Machine-learning estimates, not calculations

When Nᵢ-In_Hf in m-HfO₂ is calculated with ML-estimated hybrid DFT (HSE06) (remark: shallow levels aren't counted), the (+1/0) donor level below the conduction band is 3.35 eV.